Predictions of a model fitted to DFT for materials that may not exist

ML-HSE run on In2AsP [P-4m2], interstitial As (remark: further charges may be stable) finished: transition level above valence band (0/-1) = 1.02 eV
ML-r2SCAN with HSE06 band edges run on Sr₂P₂TeO₉ [P-1], Te_Sr center (remark: further charges may be stable) finished: transition level above valence band (0/-1) = 3.78 eV
ML-HSE run on Mg2SiSe4 [Pnma], Ir on Mg's site (remark: further charges may be stable) finished: transition level above valence band (0/-1) = 2.18 eV
ML-r2SCAN with HSE06 band edges run on LiAgSb2Se4 [P21/m], Sb vacancy (remark: further charges may be stable) finished: transition level above valence band (0/-1) = 0.02 eV
ML-r2SCAN with HSE06 band edges run on Zn₂NF [I4₁/amd], Fᵢ center (remark: further charges may be stable) finished: transition level above valence band (0/-1) = 0.71 eV
ML-HSE run on Al₂MgAg₂S₅ [Cm], V_S center (remark: further charges may be stable) finished: transition level above valence band (0/-1) = 2.11 eV
ML-r2SCAN+rVV10 with HSE06 band edges run on P2O5 [Pnma], P vacancy (remark: further charges may be stable) finished: transition level above valence band (0/-1) = 3.00 eV
ML-r2SCAN with HSE06 band edges run on Cu2Al2TeS3 [C2], Ni on Cu's site (remark: further charges may be stable) finished: transition level above valence band (0/-1) = 1.97 eV
ML-HSE run on GaBe₂CuSe₄ [I-4], V_Cu center (remark: further charges may be stable) finished: transition level above valence band (0/-1) = 0.10 eV
ML-DD-RSH-CAM run on TiBeN₂ [I-42d], V_N center (remark: further charges may be stable) finished: transition level above valence band (0/-1) = 3.48 eV
ML-DD-RSH-CAM run on SnZrS₃ [Pnma], Cr_Zr center (remark: further charges may be stable) finished: transition level above valence band (0/-1) = 0.36 eV
ML-r2SCAN with HSE06 band edges run on NbInBa₂O₆ [P4/mmm], In_Nb center (remark: further charges may be stable) finished: transition level above valence band (0/-1) = 0.44 eV